Estimates, from a fitted model

ML-estimated Young modulus [gigapascals]
Hf6Sn3H8C5, 154
Ti0.95In0.05, 121
Ta0.9Hf0.1B0.91, 503
Al₁.₆Fe₂.₄C₃ (R-3m, No. 166), 250
Cu₉ZnV₄Ti₄O₂₈, 102
Zr₀.₈₆Y₀.₁₄O₁.₉₂₆, 215
C₃Hf₂O₂Ti₃ (Fm-3m, No. 225), 351
Lu₂Yb₂Er₂Ge₆O₂₁, 168
MgV₃ (Pm-3n, No. 223), 111
Ni₀.₈₅Zn₀.₁₅, 202
NbYb₃O₇, 197
PrPt₀.₁₅Rh₀.₈₅C₂, 158
Ba₀.₉₂Ni₄Sb₄.₅Sn₇.₅, 108
Ge₁₄H₈N₂O₃, 44.6
InH₆Mo₂NO₁₁, 40.9
Ti₃Cu₂, 143
Rb2ZnGe, 18.7
GaZn₆AlC₄, 191
Ge0.92Ir0.08O1.968, 119
V₀.₂₄₇₅Nb₀.₀₈₂₅Fe₀.₂₂Yb₀.₄₅, 62
Mg₂.₉₉Y₀.₀₁SbBi, 38.6
Ta₁.₆₅Ti₆.₃₅O₀.₀₂, 83
AlTi₆SiN₄, 312
C3N2Ti3V2, 450
Ta₄NdC₅, 406
SnPb3Cl8, 27.2
Sn₂I₂O, 26.1